Properties predicted by machine learning (not first-principles results)

Calculations on monolayer ZrSe2 on Sb(0001) with ML-r2SCAN+rVV10 with HSE06 band edges (remark: this method failed a lab check) yield an n-type Schottky barrier height of 0.21 eV. Calculations on orthorhombic rubidium tin phosphide (Rb₂SnP₂) (space group #72) with ML-HSE06 hybrid DFT yield a high-frequency relative permittivity of 5.15. Calculations on monoclinic Bi₄S₉Sb₂ (space group #11) with ML-r2SCAN+rVV10 (remark: without LO-TO splitting) yield a highest optical phonon frequency at Γ of 333 cm^-1. Calculations on a cubic ZnTe(110)/rhombohedral Ba₂BiSbO₆(011̄2) stack with ML-r2SCAN+rVV10 with HSE06 band edges yield an Ev(film) - Ev(substrate) of 0.60 eV. With ML-HSE06 hybrid DFT, we obtain for rhombohedral lithium promethium selenide (LiPmSe₂) (space group #166) a high-frequency relative permittivity of 6.07. Calculations on the NiB/AlAs(001) interface with ML-r2SCAN meta-GGA yield an interfacial energy γ of 1.02 J/m^2. With ML-HSE06 + SOC, we obtain for the InP/Ge₁₋ₓSnₓ (x = 0.125) interface, coherently strained to (110)-oriented Cd₀.₃₁₂₅Mg₀.₆₈₇₅S (remark: this method failed a lab check) an Ec(second layer) - Ec(first layer) of -0.13 eV. With ML-r2SCAN meta-GGA, we obtain for neutral V_Ir in tetragonal IrMnSr₂Te (space group #136) (Ir-rich) a ΔEf of 1.44 eV. With ML-r2SCAN+rVV10, we obtain for monoclinic nickel gallium aluminum sulfide (Ni₂GaAlS₅) (space group #12) (temperature: 300) a mean κ_lat at 300 K with no phonon–isotope scattering (r2SCAN phonon BTE) of 7.8 W/(m K). With ML-r2SCAN+rVV10, we obtain for tetragonal strontium platinum arsenide (Sr₄PtAs₂) (space group #122) (temperature: 300) a mean κ_lat at 300 K with no phonon–isotope scattering (r2SCAN phonon BTE) of 1.21 W/(m K). Calculations on cubic MgO(100) deposited on cubic Th(100) with ML-r2SCAN+rVV10 (remark: this method failed a lab check) yield a work of interfacial separation of 0.91 J/m^2. With ML-r2SCAN+rVV10 with HSE06 band edges, we obtain for Na(110)/ZrSiO₄(100) an n-type Schottky barrier height of 1.06 eV. Calculations on Pm on Ca's site in CaIn2O4 (space group Fd-3m) with ML-r2SCAN with HSE06 band edges (remark: further charges may be stable; 4f levels left out) yield a (+/0) charge transition level above the VBM of 3.55 eV. Calculations on the In₀.₇₅Ga₀.₂₅As₀.₆₂₅Sb₀.₃₇₅/InAs₁₋ₓSbₓ (x = 0.0625) interface, coherently strained to (001)-oriented InAs with ML-HSE06 + SOC (remark: this method failed a lab check) yield an Ev(first layer) - Ev(second layer) of 0.27 eV. With ML-HSE06 hybrid DFT, we obtain for the (100) surface plane of monoclinic potassium silver iron sulfide (KAgFe₂S₄) (space group #7) (from the bulk band edges) an ionisation energy of 6.09 eV. Calculations on bilayer NiS2 with ML-r2SCAN+rVV10 (remark: this method failed a lab check) yield an interlayer separation energy of 0.448 J/m^2. Calculations on the dilute limit of As doping in cubic Ag (space group #225) with ML-r2SCAN meta-GGA yield an enthalpy of solution from the pure element of 0.39 eV. Calculations on YNi6Si6 (space group Immm) with ML-r2SCAN meta-GGA yield a predicted band gap Eg of 0.00 eV. With ML-r2SCAN meta-GGA, we obtain for GaTiN (space group R-3m) a formation energy of -1.15 eV per atom. With an ML model of a dielectric-dependent hybrid + SOC, we obtain for the β-Al₀.₇₅In₀.₅Ga₀.₇₅O₃/β-(AlₓGa₁₋ₓ)₂O₃ (x = 0.375) interface, coherently strained to (2̄01)-oriented β-Al₁.₅Ga₀.₅O₃ (remark: this method failed a lab check) an Ec(second layer) - Ec(first layer) of 0.60 eV. Calculations on tetragonal Ba₂Nb₅O₉(001)/orthorhombic Sr₂Ge(001) with ML-r2SCAN+rVV10 with HSE06 band edges (remark: this method failed a lab check) yield an n-type Schottky barrier height of 0.66 eV. With ML-r2SCAN meta-GGA, we obtain for amorphous SiO2/HfO2 with an oxide layer of 50% Bi and 50% Ti (remark: a learned potential made the glass; this method failed a lab check; the HfO2 is largely crystalline) a threshold voltage shift of -0.402 V. With ML-r2SCAN meta-GGA, we obtain for crystalline W₃ZrN₄/a-HfO₂ (remark: a learned potential made the glass) an ideal work of separation with unrelaxed surfaces of 1.50 J/m^2. Calculations on triclinic rubidium strontium oxide (Rb₃SrO₃) (space group #2) with ML-r2SCAN meta-GGA yield an electron effective mass of 2.47 m₀. Calculations on the (011̄2) surface plane of rhombohedral sodium indium oxide (NaIn₃O₆) (space group #148) with ML-r2SCAN+rVV10 yield an ionisation energy of 5.52 eV. Calculations on the (100) surface of Sr2ZnMoO6 (space group Fm-3m) (from the bulk band edges) with ML-HSE06 hybrid DFT yield an ionisation energy of 5.51 eV. Calculations on the AlP/AlₓGa₁₋ₓAs (x = 0.875) interface, coherently strained to (001)-oriented GaAs₀.₀₆₂₅P₀.₉₃₇₅ with ML-HSE06 + SOC (remark: this method failed a lab check) yield an Ec(second layer) - Ec(first layer) of 0.21 eV. With ML-r2SCAN+rVV10, we obtain for tetragonal As₃CsGa₃Sb₃ (space group #136) a hole mass of 0.41 m₀. Calculations on orthorhombic GeO₈Ti₃ (space group #46) with ML-r2SCAN meta-GGA yield a hole mass of 2.39 m₀. With ML-r2SCAN meta-GGA, we obtain for the (111) surface plane of orthorhombic niobium silicide (Nb₆Si) (space group #63) an adsorption energy of NH₃ calculated with the r²SCAN functional of -1.29 eV. Calculations on the tetragonal intermetallic Au₇CdAl₂(114) surface (space group #139) with ML-r2SCAN meta-GGA yield a work function Φ of 4.75 eV. Calculations on cubic TbTe(100)/cubic ZnTe(110) with ML-r2SCAN+rVV10 with HSE06 band edges (remark: this method failed a lab check; 4f levels left out) yield an n-type Schottky barrier height of 0.82 eV.